GeS₄Sc₂ in Fd-3m, No. 227, Hᵢ defect, in the growth that favours it most by ML-r2SCAN with HSE06 band edges (remark: further charges may be stable) => formation energy with Fermi level in mid gap 1.40 eV
Be₂GeP₄Pb in I-4, No. 82, C_Ge defect, in the growth that favours it most by ML-r2SCAN with HSE06 band edges (remark: further charges may be stable) => formation energy with Fermi level in mid gap 2.34 eV